Neural-network predictions for known or invented materials.

amorphous silicon-carbon (73 at.% Si and 27 at.% C, ρ = 2.414 g/cm³) | ML-r2SCAN+rVV10 (remark: a learned potential made the glass) | Young modulus 150 GPa
amorphous indium lanthanum oxide (La/(In+La) = 0.22) | ML-r2SCAN+rVV10 (remark: a learned potential made the glass) | Young modulus 97 GPa
a-GeZrTiOx (Ge:Zr:Ti = 48:38:14) | ML-r2SCAN+rVV10 (remark: a learned potential made the glass) | Young modulus 90 GPa
a-SiBNH (atomic ratio Si:B:N:H = 18:23:38:21, ρ = 2.541 g/cm³) | ML-r2SCAN+rVV10 (remark: a learned potential made the glass) | Young modulus 202 GPa
amorphous zinc tin oxide (Sn/(Zn+Sn) = 0.27) | ML-r2SCAN+rVV10 (remark: a learned potential made the glass) | Young modulus 106 GPa
a-Ge–As–Te (6 at.% Ge, 29 at.% As and 65 at.% Te) | ML-r2SCAN+rVV10 (remark: a learned potential made the glass) | Young modulus 20 GPa
amorphous In47Sn26Ga19Al8 oxide | ML-r2SCAN+rVV10 (remark: a learned potential made the glass) | Young modulus 117 GPa
amorphous Si75Ni25 oxynitride with 14% N | ML-r2SCAN+rVV10 (remark: a learned potential made the glass) | Young modulus 87 GPa
amorphous indium zinc tin oxide (Zn/(In+Zn+Sn) = 0.33, Sn/(In+Zn+Sn) = 0.13) | ML-r2SCAN+rVV10 (remark: a learned potential made the glass) | Young modulus 108 GPa
amorphous aluminum tin oxynitride (Al0.57Sn0.43O0.736N0.653) | ML-r2SCAN+rVV10 (remark: a learned potential made the glass) | Young modulus 149 GPa
a-TiBiOx (Ti:Bi = 78:22) | ML-r2SCAN+rVV10 (remark: a learned potential made the glass) | Young modulus 102 GPa
a-Co–Si–N–H (36 at.% Co, 9 at.% Si, 26 at.% N and 29 at.% H, ρ = 1.893 g/cm³) | ML-r2SCAN+rVV10 (remark: a learned potential made the glass) | Young modulus 94 GPa
a-Mg0.6Hf0.23Si0.1Y0.07Ox | ML-r2SCAN+rVV10 (remark: a learned potential made the glass) | Young modulus 127 GPa
a-Hf0.58Si0.19Zr0.18Ta0.05Ox | ML-r2SCAN+rVV10 (remark: a learned potential made the glass) | Young modulus 125 GPa
a-SiBWOx (Si:B:W = 83:10:7) | ML-r2SCAN+rVV10 (remark: a learned potential made the glass) | Young modulus 57 GPa
a-Si0.66La0.27Ge0.07Ox | ML-r2SCAN+rVV10 (remark: a learned potential made the glass) | Young modulus 68 GPa
amorphous Mg89Nb11 oxide | ML-r2SCAN+rVV10 (remark: a learned potential made the glass) | Young modulus 123 GPa
amorphous C36Ti32Al18B14 oxide | ML-r2SCAN+rVV10 (remark: a learned potential made the glass) | Young modulus 66 GPa
a-Ti0.53La0.3Ge0.17Ox | ML-r2SCAN+rVV10 (remark: a learned potential made the glass) | Young modulus 96 GPa
amorphous Ge28As13Se36S23 | ML-r2SCAN+rVV10 (remark: a learned potential made the glass) | Young modulus 19 GPa
amorphous Ga71Zn29 oxide | ML-r2SCAN+rVV10 (remark: a learned potential made the glass) | Young modulus 104 GPa
a-Si0.65Nb0.14Ge0.11Ga0.1Ox | ML-r2SCAN+rVV10 (remark: a learned potential made the glass) | Young modulus 58 GPa
a-Hf0.38Ba0.33B0.29Ox | ML-r2SCAN+rVV10 (remark: a learned potential made the glass) | Young modulus 63 GPa
a-Hf0.61Sr0.2Ti0.19Ox | ML-r2SCAN+rVV10 (remark: a learned potential made the glass) | Young modulus 115 GPa